Machine-learning estimates (not simulated directly)

Calculations on As2MoS8 (P21/c) with ML-hybrid DFT (HSE06) yield an estimated band gap E$_{g}$ of 2.00 eV.

Calculations on a dilute Al impurity in germanium (Ge) (I4$_{1}$/amd, tetragonal) with ML-DFT (r2SCAN) yield a heat of solution with respect to the pure elemental solute of 0.12 eV.

Calculations on Zr$_{7}$P (R$\bar{3}$c, rhombohedral) with ML-DFT (r2SCAN) yield a bulk modulus B of 103 GPa.

Calculations on TeCa$_{2}$Ga$_{2}$Sc$_{3}$ (P6$_{3}$/mmc, hexagonal) with ML-DFT (r2SCAN) yield a Drude plasma energy ħΩ_p of 1.82 eV.

With ML-r2SCAN+rVV10, we obtain for Ba$_{3}$GaAs (C2/m, monoclinic) an estimated band gap E$_{g}$ of 0.00 eV.

Calculations on the (116) surface of Co3ScO6 (I41/amd) (from the bulk band edges) with ML-hybrid DFT (HSE06) yield an IP of 7.12 eV.

Calculations on Ca$_{2}$ZrO$_{4}$ (Pbam, orthorhombic) with ML-DFT (r2SCAN) yield an E$_{form}$ of -3.49 eV atom⁻¹.

With ML-r2SCAN+rVV10, we obtain for SmLi(C$_{2}$O$_{4}$)(SO$_{4}$)·2H$_{2}$O (P2$_{1}$/c, monoclinic) a CBM effective mass of 6.8 m_0.

With ML-hybrid DFT (HSE06), we obtain for a Zn antisite on the Te site in zinc telluride (ZnTe) (P6$_{3}$mc, hexagonal) (remark: further charges may be stable) a (+1/0) defect level above the top of the valence band of 0.86 eV.

Calculations on Al2VS4 (P-3m1) with ML-r2SCAN+rVV10 yield a bulk modulus B of 42.3 GPa.

With ML-DFT (r2SCAN), we obtain for Pd$_{3}$H$_{2}$ (R$\bar{3}$c, rhombohedral) a shear modulus of elasticity of 36.7 GPa.

With ML-DFT (r2SCAN), we obtain for MgGa$_{4}$S$_{7}$ (Pmn2$_{1}$, orthorhombic) a CBM effective mass of 0.37 m_0.

With ML-r2SCAN+rVV10, we obtain for a bilayer of TiTeSe (remark: this method failed a lab check) a work of separation W$_{sep}$ of 0.331 J/m2.

With ML-DFT (r2SCAN), we obtain for the (310) surface of HfPd8 (C2/m) a surface energy of 1.71 J/m2.

Calculations on TiZn$_{5}$Cr$_{10}$Pt$_{2}$Au$_{8}$ (Cm, monoclinic) with ML-DFT (r2SCAN) yield a Drude plasma energy ħΩ_p of 2.52 eV.

With ML-r2SCAN+rVV10, we obtain for the (11$\bar{2}$1) facet of VMnP (P$\bar{6}$2m, hexagonal) a surface energy of 1.95 J/m2.

With ML-DFT (r2SCAN), we obtain for Tb9Ga3B2O21 (R3) (at 300 K) an isotopically pure κ$_{ph}$ of 1.84 W/mK.

Calculations on La2Al2VSb2Pd3 (P-6m2) with ML-DFT (r2SCAN) yield an estimated band gap E$_{g}$ of 0.00 eV.

With an ML model of the study of a defect (r2SCAN, against HSE06's band edges), we obtain for H at an interstitial site in SnGe$_{2}$O$_{6}$ (P4$_{2}$/mnm, tetragonal) (remark: further charges may be stable) a formation energy of the defect with the Fermi level at mid-gap, under growth conditions that favour it of -0.20 eV.

Calculations on Tb$_{4}$Cr$_{15}$Co$_{15}$Ru$_{4}$ (P6$_{3}$/mmc, hexagonal) with ML-DFT (r2SCAN) yield an E$_{form}$ of 0.05 eV atom⁻¹.

With ML-DFT (r2SCAN), we obtain for non-crystalline Si$_{0.81}$B$_{0.12}$Al$_{0.07}$O$_{1.16}$N$_{0.5}$ (remark: a learned potential made the glass) a static relative permittivity of 5.08.

With an ML model of a dielectric-dependent hybrid with spin–orbit coupling, we obtain for the PbTi$_{0.75}$Zr$_{0.25}$O$_{3}$/BaSn$_{0.75}$Hf$_{0.25}$O$_{3}$ heterojunction (substrate: SrZr$_{0.75}$Sn$_{0.25}$O$_{3}$(001)) (remark: this method failed a lab check) a conduction-band edge of the second layer above that of the first layer of 0.84 eV.

With ML-r2SCAN+rVV10, we obtain for ordered Sb$_{2}$Se$_{1.5}$S$_{1.5}$ (P2$_{1}$/m, monoclinic) a bulk modulus B of 25.8 GPa.

With ML-DFT (r2SCAN), we obtain for a neutral O vacancy in KSr$_{3}$Ir$_{2}$Nb$_{2}$O$_{12}$ (P4$_{2}$/n, tetragonal) (O-rich) a formation energy E$_{f}$ of 4.21 eV.

With ML-r2SCAN+rVV10, we obtain for non-crystalline ZnO-Ga$_{2}$O$_{3}$-In$_{2}$O$_{3}$-MgO (molar ratio 78.7:6.2:6.2:9) (remark: a learned potential made the glass) a ΔE$_{f}$ of -1.72 eV atom⁻¹.

Calculations on CsSc$_{2}$Zr$_{4}$N$_{7}$ (P$\bar{6}$m2, hexagonal) with ML-r2SCAN+rVV10 yield a bulk modulus B of 172 GPa.

With an ML model of a dielectric-dependent hybrid with spin–orbit coupling, we obtain for the β-Al$_{1.25}$In$_{0.25}$Ga$_{0.5}$O$_{3}$/β-In$_{0.5}$Al$_{1.5}$O$_{3}$ heterojunction (substrate: β-Ga$_{2}$O$_{3}$(010)) (remark: this method failed a lab check) a valence-band edge of the first layer above that of the second layer of 0.09 eV.

Calculations on a neutral Os vacancy in TiOs (Pmma, orthorhombic) (Os-rich) with ML-DFT (r2SCAN) yield a formation energy E$_{f}$ of 2.54 eV.

With ML-r2SCAN+rVV10 with HSE06 band edges, we obtain for 1L-GaSe on a Re(0001) electrode (remark: this method failed a lab check) a Φ$_{Bn}$ of 0.74 eV.

With ML-DD-RSH-CAM, we obtain for a Sb vacancy in CdAlSbSe (P$\bar{1}$, triclinic) (remark: further charges may be stable) a (0/-1) defect level above the top of the valence band of 1.06 eV.

With ML-r2SCAN+rVV10 with HSE06 band edges, we obtain for the cubic LiBr(110)/tetragonal SmSF(001) heterojunction (remark: 4f levels left out) a valence-band edge of the film above that of the substrate of -0.75 eV.

Calculations on a bilayer of Ca$_{2}$N with ML-r2SCAN+rVV10 (remark: this method failed a lab check) yield a work of separation W$_{sep}$ of 0.504 J/m2.